Predictions of a model fitted to DFT for materials that may not exist:

Calculations on P4/nmm NdSF(001) on Pmn21 Cu2CdSiS4(110) with ML-r²SCAN+rVV10 (remark: this method failed a lab check) yield a work of interfacial separation of 0.43 J/m².

Calculations on KLaPdO3 (C2/m) with ML-GW (G0W0 from r²SCAN) yield an estimated band-gap energy of 2.12 eV.

With ML-r²SCAN, we obtain for amorphous Si21Al14.2Ti2.2O51.9N10.6 (remark: a learned potential made the glass) an estimated Eg including tail states of 2.52 eV.

Calculations on amorphous SiAsSe (atomic ratio Si:As:Se = 15:3:82) with ML-r²SCAN+rVV10 (remark: a learned potential made the glass) yield a formation energy of -0.14 eV/atom.

Calculations on amorphous Ge12Ga8Te67Se13 with an ML model of a learned potential yield a ρ of 5.27 g/cm3.

With ML-r²SCAN with HSE06 band edges, we obtain for ScAl3 in contact with InAs(110) (remark: this method failed a lab check) an electron barrier height of -0.53 eV.

Calculations on Mg at the Ga position (Mg_Ga) in Bi25GaO39 (P1, #1) (under the most favorable growth conditions for the defect) with ML-r²SCAN with HSE06 band edges (remark: further charges may be stable) yield a midgap formation energy of 0.41 eV.

Calculations on the AlAs0.8125P0.1875/In0.625Al0.3125Ga0.0625As0.1875P0.8125 heterojunction (substrate: GaAs0.125P0.875(110)) with ML-HSE06 + spin-orbit coupling (remark: this method failed a lab check) yield a band offset CBM(In0.625Al0.3125Ga0.0625As0.1875P0.8125) − CBM(AlAs0.8125P0.1875) of 0.09 eV.